# Predictions of a model fitted to DFT for real and hypothetical materials (not calculations)

Calculations on amorphous B65Ti25Si10 oxynitride with 33% N with ML-r2SCAN with HSE06's shift (remark: a learned potential made the glass; this method failed a lab check) yield an estimated optical band gap Eg from the Tauc plot of 3.61 eV. With ML-r2SCAN with HSE06's shift, we obtain for glassy Se0.57Ge0.23Te0.2 (remark: a learned potential made the glass; this method failed a lab check) an estimated optical band gap Eg from the Tauc plot of 1.29 eV. With ML-r2SCAN+rVV10, we obtain for tetragonal K8Np4Pa3NbSe12O4 (P4/nmm) an estimated energy band gap of 0.00 eV. Calculations on trigonal ThSiH2 (P-3m1) with ML-r2SCAN meta-GGA yield a room-temperature resistivity of 25.9 μΩ·cm. Calculations on a Sc_i center in cubic discandium trisulfide (Sc2S3) (Ia-3) with ML-HSE06 hybrid DFT (remark: further charges may be stable) yield a (-/0) thermodynamic transition level above the valence band edge of 2.72 eV. Calculations on orthorhombic La3Rh4In4 (Immm) with ML-r2SCAN meta-GGA yield a formation energy of -0.71 eV atom⁻¹. Calculations on monoclinic TiSnMg6 (C2/m) with ML-r2SCAN meta-GGA yield an estimated energy band gap of 0.00 eV. With ML-r2SCAN meta-GGA, we obtain for the Pt host with Zr solute at T = 550 K a grain boundary segregation free energy of -0.20 eV. Calculations on a (130) slab of orthorhombic Ba3CaZnSbAsP4 (Cmc21) (from the bulk band edges) with ML-HSE06 hybrid DFT yield an ionization potential of 3.63 eV. Calculations on glassy strontium scandium lanthanum oxynitride (Sc/(Sr+Sc+La) = 0.12, La/(Sr+Sc+La) = 0.02, N/(N+O) = 0.43) with ML-r2SCAN meta-GGA (remark: a learned potential made the glass) yield an ε(0) of 16.4. With ML-HSE06 with spin–orbit coupling, we obtain for the interface of InN with In0.125Al0.8125Ga0.0625N, (0001) orientation, at the in-plane lattice constant of GaN (remark: this method failed a lab check) an Ec(In0.125Al0.8125Ga0.0625N) - Ec(InN) of 1.72 eV. With ML-HSE06 hybrid DFT, we obtain for Pm on Cd's site in MgCd2S3 (Imm2) (remark: further charges may be stable; 4f levels left out) a (0/+) thermodynamic transition level above the valence band edge of 2.78 eV.